Learned estimates of DFT results (not calculations).

At the ML-r²SCAN level, Sc7Ni3P3S5 (Pm) shows an unscreened plasma frequency of 1.50 eV.
At the ML-r²SCAN level, BaLa17In4Ir2Pd2 (P3m1, No. 156) shows an unscreened plasma frequency of 1.52 eV.
According to ML-r²SCAN, ScO4Cu3 (R-3m, No. 166) has an unscreened plasma frequency of 1.50 eV.
At the ML-r²SCAN level, LaRuSn2 (Pnma, No. 62) shows an unscreened plasma frequency of 2.18 eV.